Surrogate-model predictions for known or invented materials.

Crystal	Symmetry	Functional	Remark	Estimated smallest direct band-gap energy Eg,dir [eV]
rubidium cerium nickel sulfide RbCeNiS3	Cmcm	ML-r²SCAN+rVV10	-	0.37
Al2ScCa3AsS6	I4/mmm	ML-r²SCAN+rVV10	-	0.92
MgNiO2	P3m1	ML-r²SCAN+U	-	3.56
VTl6CeNa3I14	Pnma	ML-r²SCAN+U+rVV10	-	1.78
gallium molybdenum oxide Ga2Mo4O9	P-3c1	ML-r²SCAN+U	-	2.87
FeRhO6Se	P2_1/c	ML-r²SCAN+U+rVV10	-	1.27
hafnium zirconium barium oxide Hf6Zr4BaO21	P-1	ML-HSE06	-	5.68
Si2Se5	P2_12_12	ML-HSE06	-	2.63
Cs2YScSe4	P2/m	ML-r²SCAN+rVV10	-	1.99
K2Ag2PaS4	C2/m	ML-HSE06	-	2.01
Fe2InSe2O2	C2/m	ML-HSE06	-	1.28
KSbF6	R-3m	ML-r2SCAN	-	6.26
ZnTe2O5	Pbcn	ML-HSE06	-	3.58
LuB3O6	R3	ML-HSEsol	-	7.90
barium cerium aluminum sulfide Ba3CeAlS6	R-3c	ML-r²SCAN+rVV10	-	0.82
Sr6Na4NF13	Pbcn	ML-r2SCAN	-	2.39
SbHF6	C2/m	ML-r²SCAN+rVV10	-	5.55
cesium potassium molybdenum chloride Cs2KMoCl6	Fm-3m	ML-r²SCAN+U	-	3.74
M-type ytterbium tantalate	-	ML-r2SCAN	-	0.95
boron oxide (B2O3)	P2_1/c	ML-HSE06	-	8.33
PdH6Ac4O4	P2_1/m	ML-r²SCAN+rVV10	-	1.51
Ti3TeO8	P2/c	ML-HSE06	-	3.44
Rb4La2BiSbF16	P21	ML-r2SCAN	-	5.01
rubidium lead neptunium selenide Rb2PbNpSe4	P2/m	ML-r²SCAN+rVV10	-	0.92
Pa3Mn3CrF20	C2/c	ML-r²SCAN+U	-	0.69
YNaN2H2	Cm	ML-r2SCAN	-	2.93
terbium cobalt tin oxide Tb2CoSnO6	P2_1/c	ML-r²SCAN+U	4f levels left out	3.51
thallium lanthanum sulfide TlLaS2	P6_3/mmc	ML-HSE06	-	3.04
C6H16GaWO	P2_1	ML-HSE06	-	3.45
Hf2O3(CO3)	C2/m	ML-r²SCAN+rVV10	-	4.63
magnesium cadmium zinc selenide MgCd11Zn4Se16	I-42m	ML-HSE06	-	1.78
strontium calcium manganese bromide SrCa2MnBr8	P2/m	ML-r²SCAN+U+rVV10	-	4.25